Output of a DFT surrogate for possibly hypothetical materials (not first-principles results):

We ran ML-r2SCAN with HSE06 band edges on a native germanium interstitial (Ge_i) in NaGaGe4Se4O18 (space group I-4, no. 82) (remark: further charges may be stable) and found that its transition level above valence band (+1/0) is 3.27 eV.
When interstitial hydrogen (H_i) in Hg4BeSe5 (space group I-4, no. 82) is calculated with ML-r2SCAN+rVV10 with HSE06 band edges (remark: further charges may be stable), the transition level above valence band (+1/0) is 0.61 eV.
When a vacancy on the antimony sublattice (V_Sb) in chalcopyrite ZnSiSb2 is calculated with ML-DD-RSH-CAM (remark: further charges may be stable), the transition level above valence band (+1/0) is 0.14 eV.
When fluorine at the oxygen position (F_O) in BaZn2O3 (space group Immm, no. 71) is calculated with ML-r2SCAN with HSE06 band edges (remark: further charges may be stable), the transition level above valence band (+1/0) is 3.13 eV.
When interstitial hydrogen (H_i) in PtSeO4 (space group P2/m, no. 10) is calculated with ML-r2SCAN with HSE06 band edges (remark: further charges may be stable), the transition level above valence band (+1/0) is 1.52 eV.
We ran ML-r2SCAN with HSE06 band edges on antisite oxygen on the mercury sublattice (O_Hg) in HgMg2O3 (space group Fdd2, no. 43) (remark: further charges may be stable) and found that its transition level above valence band (+1/0) is 0.93 eV.
When antisite fluorine on the oxygen sublattice (F_O) in Ba5V3O12F apatite is calculated with ML-DD-RSH-CAM (remark: further charges may be stable), the transition level above valence band (+1/0) is 4.10 eV.
When bromine at the selenium position (Br_Se) in K2GeSe3 (space group P-1, no. 2) is calculated with ML-r2SCAN+rVV10 with HSE06 band edges (remark: further charges may be stable), the transition level above valence band (+1/0) is 1.49 eV.
We ran ML-DFT-HSE06 on rhenium at the antimony position (Re_Sb) in Y3Cu3Sb4 (space group I-43d, no. 220) (remark: further charges may be stable) and found that its transition level above valence band (+1/0) is 0.21 eV.
We ran ML-r2SCAN with HSE06 band edges on interstitial hydrogen (H_i) in GdMoO4F (space group P2_1/c, no. 14) (remark: further charges may be stable) and found that its transition level above valence band (+1/0) is 3.86 eV.
We ran ML-r2SCAN with HSE06 band edges on silicon at the nitrogen position (Si_N) in anti-bixbyite Mg3N2 (remark: further charges may be stable) and found that its transition level above valence band (+1/0) is 1.61 eV.
We ran ML-r2SCAN with HSE06 band edges on chlorine at the oxygen position (Cl_O) in MgWO3(SeO3) (space group P2_1/c, no. 14) (remark: further charges may be stable) and found that its transition level above valence band (+1/0) is 3.28 eV.
When magnesium at the lithium position (Mg_Li) in Li2PdO2 (space group Immm, no. 71) is calculated with ML-DD-RSH-CAM (remark: further charges may be stable), the transition level above valence band (+1/0) is 3.03 eV.
We ran ML-DFT-HSE06 on aluminum at the magnesium position (Al_Mg) in Mg2CaWO6 (space group I4/m, no. 87) (remark: further charges may be stable) and found that its transition level above valence band (+1/0) is 3.90 eV.
We ran ML-r2SCAN with HSE06 band edges on Tm on Mg's site in Mg5Se4S (space group Immm) (remark: further charges may be stable; 4f levels left out) and found that its transition level above valence band (+1/0) is 2.70 eV.
We ran ML-r2SCAN with HSE06 band edges on a native selenium interstitial (Se_i) in CdMg2Se3 (space group Fdd2, no. 43) (remark: further charges may be stable) and found that its transition level above valence band (+1/0) is 0.54 eV.